Surrogate-model predictions for known or invented materials (not first-principles results).

When GdCo2O5 (Pbam, no. 55) is calculated with ML-HSE06, the double refraction is 0.382.
We ran ML-r2SCAN on Y4Pd3Ga (Pmm2) and found that its ε″ (interband, 1.25 eV) is 27.1.
We ran ML-r2SCAN+rVV10 on NaHF2(01-12) on a monoclinic Al2O3(100) substrate and found that its dipole potential step across the interface is -1.14 eV.
We ran ML-r2SCAN+U shifted to the HSE06 gap on BiSnIO6 (P-31c, no. 163) and found that its RI at 589 nm (polarization ⊥ c) is 2.42.